Estimates, from a fitted model

For each compound: ML-estimated refractive index; ML-estimated Young's modulus [GPa]
Co2K2O12Se3, 1.68, 54
I4_1/a RbLu0.995Ho0.005F4, 1.43, 54
P21/c Nd4Si3Se12, 2.79, 60
Ba2H2Cr2O7, 1.89, 67
NaO4PrSn, 1.93, 145
Ca3Ga4Ho3O21P3, 1.77, 137
R3c Ag3AsO3, 2.33, 32.4
As2Mo3O12, 2.13, 57
Ca2Cs2O12Se3, 1.59, 43.0
C8CuN6, 1.69, 18.5
BVTeO6, 2.11, 74
La3Lu5O12, 2.03, 191
Cl4H8N2Zn, 1.61, 23.9
F3FeH2O2Sr, 1.67, 72
K0.87Na0.13GaGeO4, 1.62, 64
H2S4Se, 2.17, 14.2